Neural-network predictions for possibly hypothetical materials (not simulated directly):

| Formula | Symmetry | Theory | Predicted Eg [eV] |
|---|---|---|---|
| Sn₂MnTe₃ | Pnma | ML-HSE06 | 0.85 |
| SnCu₄Sr₂Te₃ | P4̄m2 | ML-HSE06 | 0.00 |
| WZn₄Ca₃O₈ | R3̄m | ML-HSE06 | 0.20 |
| Lu2Mn2O7 | C222 | an ML model of an optimally tuned hybrid with spin-orbit coupling | 2.83 |
| Ag₂RbCl₃ | Cmcm | ML-HSE06 | 3.44 |
| Ca10Ta5Al4Bi6N25 | P21 | ML-HSE06 | 2.28 |
| PbBa₂SbO₆ | P1̄ | ML-HSE06 | 0.71 |
| GaZnIO₆ | P4₂nm | ML-HSE06 | 2.44 |